Estimates for ideal, clean interfaces

surrogate r2SCAN+rVV10 gives the Tm (0001)/PtSn (101̄0) interface an interfacial work of separation of 3.2 J/m2.

surrogate r2SCAN+rVV10 gives the LaRu₂ (111)/PdCoO₂ (011̄2) interface an interfacial work of separation of 2.7 J/m2.